* orthorhombic Sr2SnS4(100) on top of cubic GaAs(100): ML-r2SCAN+rVV10 (remark: this method failed a lab check) W_sep 0.75 J m-2
* I4/mmm Sr2ZnN2(001) on P6222 CrSi2(10-10): ML-r2SCAN+rVV10 (remark: this method failed a lab check) W_sep 2.05 J m-2
* bcc Na(110) on top of hexagonal WSe2(0001): ML-r2SCAN+rVV10 (remark: this method failed a lab check) W_sep 0.50 J m-2
* monoclinic GeS2(001) on top of cubic C(111): ML-r2SCAN+rVV10 (remark: this method failed a lab check) W_sep 1.76 J m-2
* Fm-3m PbS(110) on I-4 Ni3P(110): ML-r2SCAN+rVV10 (remark: this method failed a lab check) W_sep 1.25 J m-2
* hexagonal AlN(10-10) on top of SnSe(100) (Pnma): ML-r2SCAN+rVV10 (remark: this method failed a lab check) W_sep 0.95 J m-2
* P-3m1 Ta2C(01-11) on Fm-3m NbN(100): ML-r2SCAN+rVV10 (remark: this method failed a lab check) W_sep 3.31 J m-2
* fcc Al(100) on top of cubic SrZrO3(100): ML-r2SCAN+rVV10 (remark: this method failed a lab check) W_sep 1.27 J m-2
* cubic SrF2(111) on top of orthorhombic HfSi(210), coincidence cell 3: ML-r2SCAN+rVV10 (remark: this method failed a lab check) W_sep 0.88 J m-2
* TaN(10-11) (P-62m) on top of cubic CdS(100): ML-r2SCAN+rVV10 (remark: this method failed a lab check) W_sep 1.76 J m-2
* rhombohedral SbI3(0001) on top of trigonal InSiTe3(0001): ML-r2SCAN+rVV10 (remark: this method failed a lab check) W_sep 0.21 J m-2
* orthorhombic Sr2Ge(001) on top of tetragonal Rb2HgO2(001): ML-r2SCAN+rVV10 (remark: this method failed a lab check) W_sep 0.70 J m-2
* tetragonal ZrO2(100) on top of CsCl-type TlCl(110): ML-r2SCAN+rVV10 (remark: this method failed a lab check) W_sep 0.85 J m-2
* F-43m AlSb(110) on I-42d CuInS2(101): ML-r2SCAN+rVV10 (remark: this method failed a lab check) W_sep 0.89 J m-2
* rhombohedral RbSmO2(0001) on top of B2 YAg(111): ML-r2SCAN+rVV10 (remark: this method failed a lab check) W_sep 0.28 J m-2
* tetragonal SrO2(001) on top of orthorhombic Co2Si(001), coincidence cell 3: ML-r2SCAN+rVV10 (remark: this method failed a lab check) W_sep 3.37 J m-2
* monoclinic V2O5(001) on top of orthorhombic SrHfO3(010): ML-r2SCAN+rVV10 (remark: this method failed a lab check) W_sep 0.66 J m-2
* Fm-3m VH2(111) on Pm-3m BaSnO3(110), fit 3: ML-r2SCAN+rVV10 (remark: this method failed a lab check) W_sep 1.44 J m-2
* cubic ScSe(100) on top of hexagonal Ru(0001): ML-r2SCAN+rVV10 (remark: this method failed a lab check) W_sep 2.58 J m-2
* tetragonal PrOI(001) on top of tetragonal CuInSe2(110), coincidence cell 2: ML-r2SCAN+rVV10 (remark: this method failed a lab check) W_sep 0.19 J m-2
* Fm-3m Au(100) on Pnma MoO3(100): ML-r2SCAN+rVV10 (remark: this method failed a lab check) W_sep 0.53 J m-2
* monoclinic Ni3Sn4(100) on top of CeOS(001) (P4/nmm), coincidence cell 2: ML-r2SCAN+rVV10 (remark: this method failed a lab check) W_sep 1.63 J m-2
* orthorhombic Ag3Sn(100) on top of cubic LaMg(110): ML-r2SCAN+rVV10 (remark: this method failed a lab check) W_sep 2.00 J m-2
* hexagonal CuI(0001)A on top of trigonal Te(10-10): ML-r2SCAN+rVV10 (remark: this method failed a lab check) W_sep 0.42 J m-2
* rhombohedral Sr3P2O8(01-15) on top of trigonal La2O3(01-11): ML-r2SCAN+rVV10 (remark: this method failed a lab check) W_sep 1.11 J m-2
* cubic LaMg(100) on top of rhombohedral AlF3(11-20): ML-r2SCAN+rVV10 (remark: this method failed a lab check) W_sep 1.12 J m-2
* α-Li3N(10-10) on top of orthorhombic Cu2CdGeS4(010): ML-r2SCAN+rVV10 (remark: this method failed a lab check) W_sep 0.81 J m-2
* rhombohedral Sb(01-15) on top of rock-salt LiH(100): ML-r2SCAN+rVV10 (remark: this method failed a lab check) W_sep 0.27 J m-2
* C15 HfMo2(100) on top of cubic Co2MnGa(111): ML-r2SCAN+rVV10 (remark: this method failed a lab check) W_sep 5.43 J m-2
* F-43m ZnTe(100) on I4/mmm Ba4Sb2O(001): ML-r2SCAN+rVV10 (remark: this method failed a lab check) W_sep 0.77 J m-2
* Pa-3 MgTe2(110) on I4/mmm Li2CN2(101): ML-r2SCAN+rVV10 (remark: this method failed a lab check) W_sep 0.42 J m-2
* F-43m BeSe(100) on Pna21 MgGeN2(100): ML-r2SCAN+rVV10 (remark: this method failed a lab check) W_sep 2.20 J m-2